Estimates, from a fitted model

The room-temperature ML-estimated cell parameter c in Dy₄Si₂Se₃O₇ (I4₁/amd) is 8.7 Å.

The room-temperature ML-estimated cell parameter c in LiCaSb (lithium calcium antimonide) (P6₃mc) is 7.3 Å.